Rough figures, taken from calculations and perturbed at random

When the B_Si-C_O pair in α-quartz SiO2 is calculated with approximate HSE06, the binding energy of the +1 complex is 5.26 eV.
When the N-on-O substitution and the H interstitial side by side in Si2N2O (space group Cmc21) is calculated with approximate HSE06, the binding energy with pair and constituents neutral is 4.9 eV.